Estimated by a model fitted to DFT

3C-carborundum, Mn interstitial paired with a Ge dopant on a Si site (Mn_i–Ge_Si) | ML-estimated HSE06 (remark: shallow levels aren't counted) | (+2/+1) level relative to the valence band maximum 1.04 eV
SnO2 (space group P42/mnm), Ti migration by the interstitial mechanism, rutile, charge +2 | ML-estimated r2SCAN | migration barrier 1.14 eV